Meanwhile, the ML-estimated C33 of Nd0.92Ce0.08 is 52 gigapascals. Meanwhile, the ML-estimated C33 of AgYF4 is 114 gigapascals.